a-SiO2/Si3Ge interface by ML-r2SCAN with hybrid band edges (remark: a learned potential made the glass; this method failed a lab check) -> electron barrier 3.44 eV
a-Al0.8Tm0.2O1.5/GaN interface by ML-r2SCAN with hybrid band edges (remark: a learned potential made the glass; this method failed a lab check; 4f levels left out) -> electron barrier 2.33 eV
a-Zr0.7La0.3O1.13N0.48/4H-SiC interface by ML-r2SCAN with hybrid band edges (remark: a learned potential made the glass; this method failed a lab check) -> electron barrier -0.16 eV
amorphous Ca0.7La0.3O1.15 on 4H-SiC by ML-r2SCAN with hybrid band edges (remark: a learned potential made the glass; this method failed a lab check) -> electron barrier -0.49 eV
a-Ti0.6Ca0.4O1.16N0.29/Si interface by ML-r2SCAN with hybrid band edges (remark: a learned potential made the glass; this method failed a lab check) -> electron barrier 0.65 eV
a-ScYO3/1L-WS2 interface by ML-r2SCAN with hybrid band edges (remark: a learned potential made the glass; this method failed a lab check) -> electron barrier 2.97 eV
a-FeLuO3/Ge interface by ML-r2SCAN with hybrid band edges (remark: a learned potential made the glass; this method failed a lab check) -> electron barrier 2.09 eV
a-BO1.09N0.27/4H-SiC interface by ML-r2SCAN with hybrid band edges (remark: a learned potential made the glass; this method failed a lab check) -> electron barrier 3.52 eV
a-Er0.7Hf0.3O1.65/1L-WS2 interface by ML-r2SCAN with hybrid band edges (remark: a learned potential made the glass; this method failed a lab check; 4f levels left out) -> electron barrier 2.88 eV
a-B2Hf2O7/InGaAs2 interface by ML-r2SCAN with hybrid band edges (remark: a learned potential made the glass; this method failed a lab check) -> electron barrier 3.55 eV
a-Ba2Sc2O5/Ge interface by ML-r2SCAN with hybrid band edges (remark: a learned potential made the glass; this method failed a lab check) -> electron barrier 2.41 eV
a-Mg0.9Ga0.1O1.05/1L-WSe2 interface by ML-r2SCAN with hybrid band edges (remark: a learned potential made the glass; this method failed a lab check) -> electron barrier 2.04 eV
a-Sc0.6In0.4O1.5/1L-WSe2 interface by ML-r2SCAN with hybrid band edges (remark: a learned potential made the glass; this method failed a lab check) -> electron barrier 0.50 eV
a-Y0.9Hf0.1O1.55/SiGe interface by ML-r2SCAN with hybrid band edges (remark: a learned potential made the glass; this method failed a lab check) -> electron barrier 1.96 eV
a-Si0.9Mg0.1O1.9/GaN interface by ML-r2SCAN with hybrid band edges (remark: a learned potential made the glass; this method failed a lab check) -> electron barrier 3.89 eV
a-Si0.8Sc0.2O1.9/1L-WS2 interface by ML-r2SCAN with hybrid band edges (remark: a learned potential made the glass; this method failed a lab check) -> electron barrier 2.55 eV